ML estimates for materials that may not exist

We ran ML-r2SCAN+rVV10 with HSE06 band edges on CuPd(110) on top of calcium titanate (100) and found that its Φ$_{Bn}$ is 0.45 eV. When palladium(001) on top of tantalum pentoxide (110) is calculated with ML-r2SCAN+rVV10 with HSE06 band edges, the Φ$_{Bn}$ is 2.34 eV. We ran ML-r2SCAN+rVV10 with HSE06 band edges on palladium(001) on top of K-terminated potassium magnesium fluoride (001) and found that its Φ$_{Bn}$ is 5.69 eV. When molybdenum(110) on top of BaO-terminated barium zirconate (001) is calculated with ML-r2SCAN+rVV10 with HSE06 band edges, the Φ$_{Bn}$ is 1.01 eV. When thallium(0001) on top of lithium phosphate (110) is calculated with ML-r2SCAN+rVV10 with HSE06 band edges, the Φ$_{Bn}$ is 4.40 eV. We ran ML-r2SCAN+rVV10 with HSE06 band edges on thallium(0001) on top of calcium fluoride (111) and found that its Φ$_{Bn}$ is 3.21 eV. When sodium(110) on top of barium oxide (110) is calculated with ML-r2SCAN+rVV10 with HSE06 band edges, the Φ$_{Bn}$ is 0.16 eV. When rhenium(0001) on top of yttrium orthovanadate (100) is calculated with ML-r2SCAN+rVV10 with HSE06 band edges, the Φ$_{Bn}$ is 0.46 eV.